Neural-network predictions (not simulated directly)

## C9K18F4O2 in P-1
ML-r²SCAN + SOC results
conduction band spin-splitting energy: 0.0 meV

## Li5BiBr4Cl4 in Cmmm
ML-r²SCAN+U shifted to the HSE06 gap results
n(589 nm): 1.99

## TaY in Pm-3m
ML-DFT (r2SCAN) results
cohesive energy of the solid: 5.69 eV/atom

## Mg31CaO32 in Pm-3m
ML-hybrid DFT (HSE06) results
real part of the refractive index: 1.72

## SrZnTlF7 in C2/c
ML-r²SCAN + SOC results
conduction band spin-splitting energy: 0.0 meV

## Zn4SrS5 in I-4, substitutional W on the Zn site (W(Zn)), in the growth that favours it most
ML-r²SCAN with HSE06 band edges results
remark: further charges may be stable
formation energy at the VBM for charge state +1: 0.95 eV

## SbAlO3 in P-1
ML-hybrid DFT (HSE06) results
estimated minimum vertical gap between the valence and conduction bands: 4.04 eV

## SrZn2AsN in Cmcm
ML-DFT (r2SCAN) results
∂E_g/∂p: 6 meV/GPa